{"compound": "Pt3PdSn4", "space_group": "P-3m1", "method": "ML-r²SCAN", "B0 [GPa]": 134}